Estimated by a model fitted to DFT

tetragonal SnO(001) with a cubic TmMg(110) overlayer / ML-estimated r2SCAN+rVV10 (remark: this method failed a lab check: work of separation) / work of separation 1.29 J/m²
rhombohedral KPrO$_2$(10$\bar{1}$4) with a tetragonal CoPt(001) overlayer / ML-estimated r2SCAN+rVV10 (remark: this method failed a lab check: work of separation) / work of separation 1.14 J/m²
rhombohedral RbDyS$_2$(0001) with an orthorhombic NiGe(101) overlayer / ML-estimated r2SCAN+rVV10 (remark: this method failed a lab check: work of separation) / work of separation 0.38 J/m²
R-3m PtCoO2(0001) on C2/c Cu6Sn5(100) / ML-estimated r2SCAN+rVV10 / work of separation 4.2 J/m²
Fm-3m NbN(100) on I41md NbAs(001) / ML-estimated r2SCAN+rVV10 / work of separation 3.06 J/m²
rhombohedral CaCN$_2$(01$\bar{1}$2) with a cubic YB$_{12}$(100) overlayer / ML-estimated r2SCAN+rVV10 (remark: this method failed a lab check: work of separation) / work of separation 1 J/m²
cubic ZrRu(111) with a hexagonal NbN(10$\bar{1}$1) overlayer / ML-estimated r2SCAN+rVV10 / work of separation 4.29 J/m²
half-Heusler NbFeSb(110) with a face-centered cubic Pb(110) overlayer / ML-estimated r2SCAN+rVV10 (remark: this method failed a lab check: work of separation) / work of separation 1.68 J/m²
orthorhombic YSi(111) with a hexagonal MoN(10$\bar{1}$0) overlayer / ML-estimated r2SCAN+rVV10 / work of separation 2.84 J/m²
orthorhombic Ni$_2$Si(001) with a cubic ThN(100) overlayer / ML-estimated r2SCAN+rVV10 / work of separation 3.29 J/m²
R-3m Bi4Se3(0001) on Fm-3m Au(100) / ML-estimated r2SCAN+rVV10 / work of separation 1.1 J/m²
cubic GaP(100) with an orthorhombic CuTe(001) overlayer / ML-estimated r2SCAN+rVV10 (remark: this method failed a lab check: work of separation) / work of separation 0.26 J/m²
hexagonal Cd(10$\bar{1}$0) with a body-centered cubic Mo(100) overlayer / ML-estimated r2SCAN+rVV10 / work of separation 2.92 J/m²
orthorhombic CaTi$_2$O$_4$(001) with a cubic Nb$_3$Ge(110) overlayer / ML-estimated r2SCAN+rVV10 / work of separation 2.33 J/m²
cubic SrCl$_2$(111) with a tetragonal CuAu(001) overlayer / ML-estimated r2SCAN+rVV10 (remark: this method failed a lab check: work of separation) / work of separation 0.57 J/m²
trigonal GaAsO$_4$(01$\bar{1}$2) with a B2 LiTl(100) overlayer / ML-estimated r2SCAN+rVV10 (remark: this method failed a lab check: work of separation) / work of separation 2.25 J/m²
cubic Ge(100) with an antifluorite Na$_2$O(111) overlayer / ML-estimated r2SCAN+rVV10 / work of separation 0.4 J/m²
hexagonal AlB$_2$(10$\bar{1}$2) with a cubic ZrRh$_3$(100) overlayer / ML-estimated r2SCAN+rVV10 / work of separation 4.84 J/m²
tetragonal CoSn$_2$(101) with a cubic HfB$_{12}$(110) overlayer / ML-estimated r2SCAN+rVV10 / work of separation 2.6 J/m²
orthorhombic perovskite SrNbO$_3$(100) with a hexagonal Hf$_3$Al$_3$C$_5$(0001) overlayer / ML-estimated r2SCAN+rVV10 / work of separation 2.43 J/m²
tetragonal RbAlF$_4$(001) with a cubic ZrN(100) overlayer / ML-estimated r2SCAN+rVV10 (remark: this method failed a lab check: work of separation) / work of separation 0.18 J/m²
tetragonal K$_2$PdCl$_4$(111) with a tetragonal RbAlF$_4$(100) overlayer / ML-estimated r2SCAN+rVV10 / work of separation 0.39 J/m²
Immm Rb2PtS2(001) on R-3m Sb2Te3(0001) / ML-estimated r2SCAN+rVV10 / work of separation 0.34 J/m²
fcc Cu(110) with an orthorhombic LaRh(001) overlayer / ML-estimated r2SCAN+rVV10 / work of separation 2.71 J/m²
tetragonal TiSb$_2$(101) with a tetragonal Ir$_3$Si(110) overlayer / ML-estimated r2SCAN+rVV10 / work of separation 4.13 J/m²
orthorhombic BaMgF$_4$(010) with a hexagonal Zr$_5$Si$_3$(10$\bar{1}$0) overlayer / ML-estimated r2SCAN+rVV10 (remark: this method failed a lab check: work of separation) / work of separation 0.98 J/m²
tetragonal CuInS$_2$(101) with a monoclinic AlWO$_4$(20$\bar{1}$) overlayer / ML-estimated r2SCAN+rVV10 / work of separation 0.98 J/m²
tetragonal FePt(101) with a tetragonal CoPt(001) overlayer / ML-estimated r2SCAN+rVV10 / work of separation 4.43 J/m²
CsCl-type TbMg(111) with a hexagonal Co(0001) overlayer / ML-estimated r2SCAN+rVV10 / work of separation 3.07 J/m²
CaF2-type NiSi$_2$(111) with a monoclinic Hf$_2$Te(100) overlayer / ML-estimated r2SCAN+rVV10 / work of separation 2.03 J/m²
trigonal Ta$_2$C(01$\bar{1}$1) with a cubic TiRu(100) overlayer / ML-estimated r2SCAN+rVV10 / work of separation 4.36 J/m²
orthorhombic Ba$_3$P$_4$(010) with a rhombohedral RbErO$_2$(0001) overlayer / ML-estimated r2SCAN+rVV10 / work of separation 0.3 J/m²